formula & symmetry & case & method & result \\
\hline
Co1 Pb1 V1 & F-43m & temp. 300 K & ML-r2SCAN meta-GGA & percentage contribution of tunneling to thermal conductivity 1.1 \\
Ba1 Ce1 Cu1 & Pnma & - & ML-r2SCAN meta-GGA & atomic volume 33.6 Å³ per atom \\
Cr1 F6 Na1 Rb2 & Cmc2$_1$ & - & ML-r2SCAN+U shifted to the HSE06 gap & ideal solar cell efficiency for a 0.5 μm thick absorber with direct absorption only 0.0 % \\
Mo1 O3 Se1 W1 & P3m1 & temp. 300 K & ML-r2SCAN+rVV10 & phononic thermal diffusivity 26.8 mm²/s \\
As32 Mg15 Ni1 Sn16 & P2 & - & ML-r2SCAN meta-GGA & maximum magnetic moment on an individual atom 1.19 μB \\
C3 O3 Rb1 Tl3 & P-1 & - & ML-HSE06 hybrid DFT & below-bandgap Fresnel reflectance 0.129 \\
Ga4 Ni3 Rh1 & Amm2 & - & ML-r2SCAN meta-GGA & Im ε$_{inter}$ at ħω = 1.5 eV 17.5 \\
Ni1 O6 Ta1 Ti1 & P4$_2$nm & - & ML-HSE06 hybrid DFT & optical birefringence 0.270 \\
Br3 H9 O2 Si14 & P-1 & - & ML-r2SCAN+rVV10 & splitting of the top two valence bands 0.025 eV \\
Ag1 In2 Li1 Te4 & I-4 & - & ML-r2SCAN+rVV10 shifted to the HSE06 gap & n$_{⊥c}$ (λ = 589 nm) 3.27 \\
HfPdZnIn & F-43m & - & ML-r2SCAN meta-GGA & Im ε$_{inter}$ at ħω = 1.25 eV 23.5 \\
Bi2 Cl11 Cu1 & P-1 & - & ML-r2SCAN+U & largest spin magnetic moment in an atom-centered sphere 0.64 μB \\